Estimates from a network trained on simulations for materials that may not exist (not simulated directly)

When Mo2N(001)/CaZrO3(001) is calculated with ML-r2SCAN+rVV10 (remark: this method failed a lab check), the work of separation is 2.06 J/m².
We ran ML-r²SCAN on the (211) facet of YPS (Fd-3m) and found that its ionization energy is 5.80 eV.
We ran ML-DD-RSH-CAM on the Cr_Zn defect in RbTbZnSe3 (Ibca) (remark: further charges may be stable; 4f levels left out) and found that its transition level above valence band (+1/0) is 0.92 eV.
We ran ML-HSE on the (101) surface of RaAg2GeS4 (I222) (from the bulk band edges) and found that its ionization energy is 3.96 eV.
When K3NbO3S (P21/m) is calculated with ML-r2SCANh (remark: without LO-TO splitting), the highest zone-center phonon frequency is 864 cm-1.
We ran ML-HSE on the (131) facet of Sr5Ca5Cu2O12 (C2/m) (from the bulk band edges) and found that its ionization energy is 4.44 eV.
We ran ML-r2SCAN+rVV10 on KBa2AlSi2 (P-4m2) and found that its formation energy is -0.32 eV/atom.
When BaBiTe2F (P4/nmm) is calculated with ML-r2SCAN+rVV10, the mean electron effective mass is 0.166 m_e.